# Output of a DFT surrogate for materials that may not exist

ML-PBEsol gives the (10-14) surface of Na6TeO6 (space group R-3) a VBM depth below vacuum of 3.82 eV.
ML-r²SCAN+rVV10 with HSE06 band edges gives the RbDyS₂(0001)/RbErS₂(0001) heterojunction, coincidence cell 2 (remark: 4f levels left out) a ΔE_v (film relative to the substrate) of -0.03 eV.
ML-r²SCAN+rVV10 gives C13H15NO6 (space group P-1) a CBM effective mass of 7.8 m₀.
ML-r²SCAN predicts that Y6SiAg8Te3Se12 (space group Cm) (at 300 K) has a κ_L (isotopically pure) of 0.48 W m-1 K-1.
ML-PBEsol + SOC predicts that V₃Sn (space group Pm3̄n) has a bulk resistivity at room temperature of 181 μΩ·cm.
ML-r²SCAN gives Ba2Pt3AuGe4 (space group P-4m2) a predicted electronic band gap of 0.00 eV.
ML-r²SCAN predicts that La₂BeGeO₆(011) (space group P1̄) has a VBM depth below vacuum of 5.89 eV.
ML-r²SCAN+rVV10 predicts that BeGa₂Se₄ (space group I4̄) has an enthalpy of formation of -0.76 eV/atom.
ML-r²SCAN predicts that Co₂GaAl₄ (space group R3̄m) has a Drude plasma energy ħΩ_p of 5.17 eV.
ML-r²SCAN+rVV10 with HSE06 band edges predicts that the Sr₂GeSe₄(100)/tetragonal ZrO₂(100) heterojunction has a ΔE_v (film relative to the substrate) of 1.65 eV.
ML-r²SCAN+U gives Cu2ZnSn2Ta2O12 (space group P222) a G of 88 GPa.
ML-r²SCAN predicts that amorphous As84Y16 oxide (remark: a learned potential made the glass) has a predicted band gap including tail states of 3.40 eV.
ML-r²SCAN gives the (001) surface of SrGe(SbO4)2 (space group C2/m) (from the bulk band edges) a VBM depth below vacuum of 4.75 eV.
ML-r²SCAN gives NiHf₃Te₆ (space group Pnma) an enthalpy of formation of -0.82 eV/atom.
ML-r²SCAN gives IrPtAg (space group P4/nmm) a predicted electronic band gap of 0.00 eV.
an ML model of a dielectric-dependent hybrid + SOC gives La0.5Bi0.5AlO3/Sr0.5Pb0.5Zr0.25Sn0.75O3 on YGa0.25Lu0.75O3(001) (remark: this method failed a lab check) a ΔE_v (first layer relative to the second layer) of -0.34 eV.
ML-r²SCAN+rVV10 gives monolayer PdSe2 on PtTe2 a work of adhesion W_adh for rigid separation of 0.31 J/m2.
ML-r²SCAN+rVV10 predicts that Pmmn RuB2(001) on Im-3m W(100), fit 4 (remark: this method failed a lab check) has a W_sep of 6.08 J/m2.
ML-r²SCAN predicts that CaMgRh₂O₅ (space group C2/m) has a G of 64 GPa.
ML-HSE06 + SOC predicts that GaAs0.0625Sb0.9375/In0.125Ga0.875As on InP(001) (remark: this method failed a lab check) has a ΔE_c (second layer relative to the first layer) of -0.70 eV.
ML-r²SCAN with HSE06's shift gives amorphous Ba₀.₄₉Ti₀.₃₆Si₀.₁₅OxNy (N/(N+O) = 0.4) (remark: a learned potential made the glass; this method failed a lab check) a predicted Tauc gap of 3.32 eV.
ML-r²SCAN with HSE06 band edges predicts that N_I in Li₆NI₃ (space group Ibca) (remark: further charges may be stable) has an E(0/1−) - E_VBM of 1.21 eV.
ML-r²SCAN+rVV10 with HSE06 band edges predicts that the Ir(111)/AlInAs₂(100) [zincblende (110)] interface (remark: this method failed a lab check) has an n-SBH of 0.34 eV.
ML-HSE06 + SOC predicts that GaN/In₀.₀₆₂₅Al₀.₈₇₅Ga₀.₀₆₂₅N on Al₀.₉₃₇₅Ga₀.₀₆₂₅N(0001) (remark: this method failed a lab check) has a ΔE_v (first layer relative to the second layer) of 0.68 eV.